Calculated results with some random noise added

monoclinic HfO2 (space group P21/c), Ba in place of one Hf atom paired with interstitial Cu
functional: approximate HSE06
depth of the -1/-3 level below the CBM: 1.35 eV